Compound  Symmetry  Theory  Plasma energy [eV]
orthorhombic Nb₂Sn₅Ni  Pbam, no. 55  ML-r2SCAN meta-GGA  2.84
orthorhombic BaSr₆Mg  Amm2, no. 38  ML-r2SCAN meta-GGA  1.76
Ca2Pd2Ba  C2/c  ML-r2SCAN meta-GGA  2.39
tetragonal Mn₃Cu₅Sb₃Pd₁₀  I4₁md, no. 109  ML-r2SCAN meta-GGA  4.03
tetragonal TiV₂Ga₂  P4/mbm, no. 127  ML-r2SCAN meta-GGA  2.36
hexagonal La₃Rh₂IrSn₃  P6̄2m, no. 189  ML-r2SCAN meta-GGA  2.94
tetragonal Sc₈Al₃AgAu₇  I4/mmm, no. 139  ML-r2SCAN meta-GGA  3.39
cubic TaCoNiIn  F4̄3m, no. 216  ML-r2SCAN meta-GGA  2.74
Li8As3PPt3Au  F-43m  ML-r2SCAN meta-GGA  4.37
monoclinic Ca₂Ni₃Ga₉  C2/c, no. 15  ML-r2SCAN meta-GGA  3.32
BaHg8  I4/mmm  ML-r2SCAN meta-GGA  4.75
tetragonal LaPtB  I4₁md, no. 109  ML-r2SCAN meta-GGA  2.81
BaPdCuSi2  I-4m2  ML-r2SCAN meta-GGA  4.92
Tb2Co2Al  Immm  ML-r2SCAN meta-GGA  2.84
tetragonal MgTi₄V₉Rh₂  P4/nbm, no. 125  ML-r2SCAN meta-GGA  2.38
Ti2MnIr2AgAl2  P-4m2  ML-r2SCAN meta-GGA  2.89
monoclinic Ni₂Rh₂Ir  C2/m, no. 12  ML-r2SCAN meta-GGA  4.68
tetragonal NbVFe₈Pd₃₀  P4/mmm, no. 123  ML-r2SCAN meta-GGA  3.29
monoclinic Ru₃Ge₂  P2₁/m, no. 11  ML-r2SCAN meta-GGA  3.03
Sr3LaY3Te8  C2221  ML-r²SCAN+rVV10  2.74
Pt2FeGa  P4/mmm  ML-r2SCAN meta-GGA  4.20
Sr2Ti3Nb3Bi8  Fmmm  ML-r2SCAN meta-GGA  2.42
LaRh2PdB  Pnma  ML-r2SCAN meta-GGA  2.44
orthorhombic SrMg₅In₆Sn₅  Fmmm, no. 69  ML-r2SCAN meta-GGA  5.52